Machine-learning estimates, not calculations

We ran ML-estimated HSE06 on a nearest-neighbor pair of N replacing an O atom and a Ca atom occupying an Al site in θ-Al2O3 and found that its binding energy (Fermi level at the conduction band's bottom) is -1.08 eV. When a complex of substitutional Bi on the Si sublattice and Pd in place of one Si atom in 4H-SiC is calculated with ML-predicted HSE06, the complex binding energy for total charge 0 is 0.47 eV.